Values estimated by a neural network for real and hypothetical materials (not calculations)

Crystal; Symmetry; Case; Method; Remark; Result
tetragonal TiAlN2(001) [rock salt (100)]/tetragonal boron phosphate (100) interface; -; -; ML-r2SCAN+rVV10; this method failed a lab check; work of separation (WoS) 1.1 J/m2
Na7 O6 Ta1; R3, #146; -; ML-hybrid DFT (HSE06); without LO-TO splitting; highest Γ-point phonon frequency 700 cm^-1
Zr2GaC; R-3m; -; ML-r2SCAN, quasi-harmonic to first order; -; mean linear thermal expansion coefficient at 300 K from r2SCAN 7 ppm/°C
RuTe2; Pa-3; N on Te's site, in the growth that favours it most; ML-r2SCAN with HSE06 band edges; further charges may be stable; ΔHf (EF = E_VBM + Eg/2) 4.4 eV
C1 Ga1 Mo1 Ti1; P63mc, #186; (11-20) facet; ML-DFT (r2SCAN); -; surface formation energy 2.3 J/m2
NbPtSe4; Cm; -; ML-r2SCAN+rVV10; -; plasma frequency 1.9 eV
Er1 H1 Se1; P-6m2, #187; -; ML-DFT (r2SCAN); -; modulus of rigidity (G) 75 GPa
Fr2PtH4; I-4m2; -; ML-r2SCAN+rVV10; -; formation energy per atom -0.4 eV atom⁻¹